Output of a DFT surrogate (not calculations).

At the ML-r²SCAN with HSE06 band edges level, V on Mg's site in MgMnSe2 (Pna21) (remark: further charges may be stable) shows a transition level above valence band (+1/0) of 1.6 eV. At the ML-r²SCAN with HSE06 band edges level, P substituting for Si in tetragonal Y4SiO4 (No. 86) (remark: further charges may be stable) shows a transition level above valence band (+1/0) of 0.8 eV.